Surrogate-model predictions

According to ML-predicted HSE06, Ta substituting for Si complexed with Sr substituting for Si (TaSi–SrSi) in hafnon (hafnium silicate) has an E$_{bind}$ (isolated defects minus complex) for neutral defects of 4.29 eV.
According to ML-estimated HSE06, Sb substituting for Ge complexed with Lu substituting for Si (SbGe–LuSi) in zinc-blende Si$_{0.5}$Ge$_{0.5}$ (chemically ordered alloy) has an E$_{bind}$ (isolated defects minus complex) for Fermi energy at the valence band edge of 0.32 eV.
According to ML-HSE06, a native O interstitial complexed with Ca substituting for Al ($\mathrm{O_{i}}$–$\mathrm{Ca_{Al}}$) in corundum (aluminum oxide) has an E$_{bind}$ (isolated defects minus complex) for $\mathrm{Ca_{Al}}^{-}$ + $\mathrm{O_{i}}^{0}$ -> ($\mathrm{Ca_{Al}}$-$\mathrm{O_{i}}$)$^{-}$ of 0.65 eV.
According to ML-predicted HSE06, Te substituting for S complexed with F substituting for S (TeS–FS) in molybdenite (molybdenum disulphide) (No. 194) has an E$_{bind}$ (isolated defects minus complex) for neutral defects of 0.25 eV.
According to ML-HSE06, K in an interstitial position complexed with B substituting for Si ($\mathrm{K_{i}}$–$\mathrm{B_{Si}}$) in 3C-silicon carbide has an E$_{bind}$ (isolated defects minus complex) for $\mathrm{B_{Si}}^{-}$ + $\mathrm{K_{i}}^{+}$ -> ($\mathrm{B_{Si}}$-$\mathrm{K_{i}}$)$^{0}$ of 0.99 eV.
At the estimated r2SCAN level, migration of the $\mathrm{K_{Ni}}$–$\mathrm{V_{Ni}}$ pair in nickel (Ni) (No. 225) (fcc) shows a migration barrier of 1.76 eV.
At the ML-r2SCAN level, vanadium migration by the interstitial mechanism in Y3Al5O12 (Ia-3d) (garnet, charge +5) shows a migration barrier of 1.36 eV.
According to estimated HSE06, an O monovacancy complexed with a Hf antisite on the O site (VO–HfO) in monoclinic hafnia (remark: shallow levels aren't counted) has a trap level E$_t$ − E$_v$ (0/+) of 4.23 eV.